Estimated by a model fitted to DFT

Q: What does surrogate HSE06 give for Ca occupying one Zr site in the first coordination shell of the Ba-on-Zr substitution in monoclinic ZrO2?
A: The binding energy of the pair in charge state -2 is 0.92 eV.

Task: estimate the estimated HSE06 result for Li on Ga's site next to W on Ga's site in wurtzite GaN.
Answer: complex binding energy with E_F at mid-gap 2.67 eV

Q: What does ML-predicted HSE06 give for a Hf atom occupying an O site paired with a vacant O site in monoclinic HfO2 (remark: shallow levels aren't counted)?
A: The E(-1/-2) − E_VBM is 5 eV.

Task: estimate the ML-estimated HSE06 result for germanium at a silicon site beside an Au_C substitution in 4H-SiC (remark: shallow levels aren't counted).
Answer: E(0/-1) − E_VBM 1.53 eV

Q: What does ML-predicted HSE06 give for the C_Al-H_i complex in theta-Al2O3 (remark: shallow levels aren't counted)?
A: The transition level above valence band (+2/0) is 2.88 eV.

Q: What does ML-predicted HSE06 give for the Sc-on-Ga substitution next to the Ge-on-Ga substitution in β-Ga2O3?
A: The charge-neutral pair binding energy is 0.04 eV.

Q: What does surrogate HSE06 give for Ag on Si's site next to Sn on Si's site in α-quartz SiO2?
A: The complex binding energy, Ag_Si(0) + Sn_Si(0) → Ag_Si–Sn_Si(0) is 0.48 eV.

Q: What does surrogate HSE06 give for interstitial Co next to interstitial K in Si-I?
A: The pair binding energy at total charge +1 is 0.12 eV.

Q: What does ML-predicted r2SCAN give for Cd hopping via vacancies in Ge [Fd-3m] (diamond-cubic, on Ge's site, paired with a vacancy of Ge, charge -4)?
A: The migration barrier is 1.48 eV.

Q: What does ML-predicted HSE06 give for the Al_Ge-Sn_Ge pair in quartz-type GeO2?
A: The binding energy for Al_Ge(-1) + Sn_Ge(0) → Al_Ge–Sn_Ge(-1) is -0.05 eV.

Task: estimate the surrogate r2SCAN result for interstitially diffusing Ru in the +4 charge state in zinc-blende ZnSe.
Answer: hopping barrier for long-range diffusion 1.32 eV

Q: What does estimated HSE06 give for a nearest-neighbor pair of Re in place of one In atom and a Ga_In substitution in cubic In2O3?
A: The binding energy for E_F pinned at the conduction band's bottom is 0.1 eV.

Q: What does surrogate HSE06 give for P(i)^0 in zinc-blende CdTe?
A: The migration energy is 0.65 eV.

Q: What does ML-HSE06 give for Cu migration by the interstitial mechanism in TiO2 [I41/amd] (anatase, charge +3)?
A: The rate-limiting migration barrier is 1.03 eV.

Task: estimate the ML-predicted HSE06 result for B on C's site next to interstitial Be in diamond.
Answer: pair binding energy (B_C(-1) + Be_i(+1) + h⁺ → B_C–Be_i(+1)) 1.59 eV